Estimated by a model fitted to DFT

## zirconium oxide (P21/c, No. 14), diffusion of Zr-site Ca via Zr vacancies, monoclinic, -6 charge state
ML-estimated DFT (r2SCAN) results
migration barrier: 2.57 eV

## germanium (Fd-3m, No. 227), interstitial Ni diffusion, diamond-cubic, +1 charge state
ML-DFT (r2SCAN) results
migration barrier: 0.16 eV

## scandium(III) oxide (Ia-3, No. 206), interstitial C diffusion, bixbyite, neutral
ML-DFT (r2SCAN) results
migration barrier: 2.13 eV

## LiTaO3 (R3c), Au migration by the interstitial mechanism, rhombohedral, charge +1
ML-hybrid DFT (HSE06) results
migration barrier: 1.23 eV

## cadmium telluride (F-43m, No. 216), interstitial Ca diffusion, zinc-blende, +2 charge state
surrogate hybrid DFT (HSE06) results
migration barrier: 0.94 eV

## ZrSiO4 (I41/amd), La migration by the interstitial mechanism, zircon-type, charge +3
ML-estimated DFT (r2SCAN) results
migration barrier: 1.27 eV

## lanthanum(III) oxide (P-3m1, No. 164), interstitial P diffusion, hexagonal, +3 charge state
surrogate hybrid DFT (HSE06) results
migration barrier: 1.88 eV

## gallium(III) phosphide (F-43m, No. 216), interstitial N diffusion, zinc-blende, neutral
ML-predicted DFT (r2SCAN) results
migration barrier: 1.36 eV

## lanthanum aluminum oxide (R-3c, No. 167), interstitial Ni diffusion, rhombohedral, neutral
ML-predicted DFT (r2SCAN) results
migration barrier: 1.14 eV

## AlAs (F-43m), Ar migration by the interstitial mechanism, zinc-blende, charge 0
ML-DFT (r2SCAN) results
migration barrier: 1.18 eV

## silicon carbide (P63mc, No. 186), diffusion of Si-site Nb via Si vacancies, 4H, -2 charge state
ML-predicted DFT (r2SCAN) results
migration barrier: 3.5 eV

## calcium fluoride (Fm-3m, No. 225), interstitial K diffusion, fluorite-type, +1 charge state
surrogate DFT (r2SCAN) results
migration barrier: 2 eV

## Si2N2O (Cmc21), Mn migration by the interstitial mechanism, orthorhombic, charge 0
ML-DFT (r2SCAN) results
migration barrier: 0.43 eV

## Ga2O3 (C2/m), Mn migration by the interstitial mechanism, β-phase, charge +1
estimated DFT (r2SCAN) results
migration barrier: 0.29 eV

## indium sesquioxide (Ia-3, No. 206), interstitial Mo diffusion, bixbyite, +2 charge state
ML-hybrid DFT (HSE06) results
migration barrier: 1.56 eV

## ordered Hf0.5Zr0.5O2 (Pc, No. 7), interstitial N diffusion, ordered ferroelectric, -1 charge state
ML-hybrid DFT (HSE06) results
migration barrier: 1.01 eV

## yttrium(III) oxide (Ia-3, No. 206), diffusion of Y-site Cu via Y vacancies, bixbyite, -4 charge state
estimated hybrid DFT (HSE06) results
migration barrier: 2.34 eV

## silicon nitride (P63/m, No. 176), interstitial Pt diffusion, β-phase, +2 charge state
surrogate DFT (r2SCAN) results
migration barrier: 0.68 eV

## titania (I41/amd, No. 141), interstitial Zn diffusion, anatase, +3 charge state
ML-DFT (r2SCAN) results
migration barrier: 0.85 eV

## germanium oxide (P3121, No. 152), interstitial Mn diffusion, α-quartz, +1 charge state
estimated DFT (r2SCAN) results
migration barrier: 0.47 eV

## zinc(II) oxide (P63mc, No. 186), diffusion of Zn-site Re via Zn vacancies, wurtzite, -1 charge state
estimated DFT (r2SCAN) results
migration barrier: 1.71 eV